Estimates, from a fitted model

For each compound: ML-estimated bandgap [electron volts]; ML-estimated bulk modulus B [GPa]; ML-estimated Debye characteristic temperature [K]; ML-estimated CTE [10⁻⁶ K⁻¹]
Mn4Ta1.8Nb0.2O9: 3.28 152 422 9
Ag<sub>3</sub>As<sub>2</sub>BiS<sub>2</sub>Se<sub>4</sub>: 0.99 48.0 186 17
CsHgInO<sub>3</sub>: 2.79 57 194 15
Gd6Ni3Te4O21: 3.57 120 355 10
Mn<sub>0.85</sub>Zn<sub>0.15</sub>GeN<sub>2</sub> (Pna2<sub>1</sub>, orthorhombic): 2.63 158 535 4.9
BaS<sub>4</sub>TiZn: 2.48 33.4 250 14
Ag<sub>7</sub>AsSe<sub>6</sub>Zn: 1.05 45.0 159 19
K<sub>2</sub>TeI<sub>0.2</sub>Br<sub>5.8</sub>: 1.99 15.5 136 38